Predictions of a model fitted to DFT (not simulated directly).

ML-r²SCAN+rVV10 shifted to the HSE06 gap run on calcium arsenide (Ca3As2) (space group Pnma, no. 62) finished: predicted onset above band gap = 0.217 eV
ML-r²SCAN+U shifted to the HSE06 gap run on LiV(HAsO4)2 (space group P2_12_12, no. 18) finished: predicted onset above band gap = 0.159 eV
ML-r²SCAN+rVV10 shifted to the HSE06 gap run on Cs2AgScF6 (space group Fm-3m, no. 225) finished: predicted onset above band gap = 0.937 eV
ML-r²SCAN+rVV10 shifted to the HSE06 gap run on C7H6K3N3O4PbSe3 (space group P2_1/m, no. 11) finished: predicted onset above band gap = 0.093 eV
ML-r²SCAN+rVV10 shifted to the HSE06 gap run on Ce2GeI2 (space group R-3m, no. 166) finished: predicted onset above band gap = 0.093 eV
ML-r²SCAN+rVV10 shifted to the HSE06 gap run on CsNa2Ge2Br7 (space group Imm2, no. 44) finished: predicted onset above band gap = 0.000 eV
ML-r²SCAN+rVV10 shifted to the HSE06 gap run on KCrSeS3 (space group P2_1/m, no. 11) finished: predicted onset above band gap = 0.304 eV
ML-r²SCAN+rVV10 shifted to the HSE06 gap run on AgGeCl3 (space group P21/m) finished: predicted onset above band gap = 0.201 eV
ML-r²SCAN shifted to the HSE06 gap run on Gd2HfO5 (space group Cmcm, no. 63) finished: predicted onset above band gap = 0.434 eV
ML-r²SCAN shifted to the HSE06 gap run on Cs2In2PtO6 (space group C2/m, no. 12) finished: predicted onset above band gap = 0.369 eV
ML-r²SCAN+rVV10 shifted to the HSE06 gap run on Na2KBP2 (space group C2/c, no. 15) finished: predicted onset above band gap = 0.371 eV
ML-r²SCAN+rVV10 shifted to the HSE06 gap run on K2Tl2Se2S (space group C2/m) finished: predicted onset above band gap = 0.257 eV
ML-r²SCAN shifted to the HSE06 gap run on copper fluorosilicate (CuSiF6) (space group Cmcm, no. 63) finished: predicted onset above band gap = 0.091 eV
ML-r²SCAN shifted to the HSE06 gap run on manganese orthovanadate (Mn3V2O8) (space group Fd-3m, no. 227) finished: predicted onset above band gap = 0.094 eV
ML-r²SCAN shifted to the HSE06 gap run on K14Li2U7Ti8N30 (space group I4/mmm, no. 139) finished: predicted onset above band gap = 0.264 eV
ML-r²SCAN shifted to the HSE06 gap run on Ca2PtSnO6 (space group P2_1/c, no. 14) finished: predicted onset above band gap = 0.339 eV